Machine-learning estimates, not calculations

wurtzite GaN, complex of a C_N substitution and Ca replacing a Ga atom; ML-estimated HSE06; energy gain upon C_N(0) + Ca_Ga(0) → C_N–Ca_Ga(0) 0.76 eV
zinc-blende GaSb in F-43m, O on the Sb sublattice adjacent to the O_Sb substitutional defect; ML-estimated HSE06; binding energy (positive if they attract) (O_Sb(+1) + O_Sb(+1) → O_Sb–O_Sb(+2)) 0.38 eV
zinc-blende InP in F-43m, Ta on the In sublattice and Be substituting for In on neighbouring sites; estimated HSE06; binding energy for E_F pinned at the valence band's top 0.54 eV
cubic BAs in F-43m, F_As-Ge_B pair; estimated HSE06; pair binding energy at total charge 0 1.83 eV
HfSiO4 in I41/amd, Nb occupying one Si site paired with Y substituting for Hf at nearest-neighbour distance; ML-HSE06; fixed-charge binding energy for Nb_Si(+1) + Y_Hf(0) → Nb_Si–Y_Hf(+1) 0.17 eV
sphalerite (ZnS), Ag on Zn's site next to Sc on Zn's site; ML-HSE06; complex binding energy for total charge 0 0.52 eV
α-quartz SiO2, interstitial K atom paired with one Y atom in place of a host Si atom at nearest-neighbour distance; ML-predicted HSE06; binding energy (positive if they attract) (Y_Si(-1) + K_i(+1) → Y_Si–K_i(0)) 1.43 eV
orthorhombic Si2N2O, extra Li atom between lattice sites and Sc on the Si sublattice on neighbouring sites; ML-HSE06; binding energy for E_F pinned at the valence band's top 0.5 eV
fluorite CaF2, Cl_F-F_i pair; ML-predicted HSE06; binding energy (positive if they attract) (Cl_F(+2) + F_i(0) → Cl_F–F_i(+2)) 1.82 eV
hexagonal La2O3, one I atom in place of a host O atom and substitutional Si on the La site on neighbouring sites; estimated HSE06; binding energy in the neutral charge state 1.86 eV
3C-SiC in F-43m, Al atom occupying a Si site next to an Al atom occupying a Si site; ML-estimated HSE06; reaction energy gain for Al_Si(0) + Al_Si(0) → Al_Si–Al_Si(0) 0.17 eV
2H-WS2, vacancy of W next to interstitial Co; surrogate HSE06; stabilization energy of the pair in v_W(-1) + Co_i(+1) → v_W–Co_i(0) 1.26 eV
CuAu-type InGaAs2, Sb in place of one In atom beside Al on the Ga site, an ordered alloy; surrogate HSE06; association energy for Al_Ga(0) + Sb_In(+2) → Al_Ga–Sb_In(+2) -0.04 eV
zinc-blende GaAs, P_Ga substitutional defect in the first coordination shell of Sc occupying one Ga site; estimated HSE06; pair binding energy (P_Ga(+2) + Sc_Ga(0) → P_Ga–Sc_Ga(+2)) 0.1 eV
Hf0.5Zr0.5O2 in hafnia's polar orthorhombic form, with Hf and Zr in alternate (001) planes, Si_O-Cu_i pair; ML-predicted HSE06; reaction energy gain for Si_O(-2) + Cu_i(-1) → Si_O–Cu_i(-3) 0.84 eV
molybdenite (MoS2) in P63/mmc, Cu on Mo's site next to interstitial Na; ML-predicted HSE06; binding energy for Cu_Mo(-1) + Na_i(+1) → Cu_Mo–Na_i(0) 0.66 eV
rutile TiO2 in P42/mnm, substitutional Ta on the Ti site directly beside Ga at a site normally held by Ti; surrogate HSE06; fixed-charge binding energy (q = +2) 0.03 eV
diamond cubic Si, Fe at a site normally held by Si in the first coordination shell of a single O interstitial; estimated HSE06; binding energy of the +1 complex 0.29 eV
cubic Y2O3 in Ia-3, N_O-Cu_i pair; estimated HSE06; binding energy for E_F pinned at mid-gap 0.94 eV
c-BN, complex of Hf on the B sublattice and the C_B substitutional defect at nearest-neighbour separation; ML-HSE06; charge-neutral pair binding energy 2.3 eV
monoclinic ZrO2, Y on Zr's site next to Zn on Zr's site; estimated HSE06; binding energy for E_F pinned at the host's own trapped hole's level 0.82 eV
bixbyite Sc2O3, O on Sc's site next to interstitial Li; ML-estimated HSE06; binding energy (positive if they attract) (O_Sc(0) + Li_i(+1) → O_Sc–Li_i(+1)) 0.99 eV
bixbyite In2O3, complex of a Hf_In substitution and a S_O substitution; estimated HSE06; binding energy (positive if they attract) (between neutral defects) -0.27 eV
wurtzite ZnO in P63mc, Fe interstitial beside F substituting for O; ML-predicted HSE06; binding energy (positive if they attract) (F_O(+1) + Fe_i(0) → F_O–Fe_i(+1)) 0.04 eV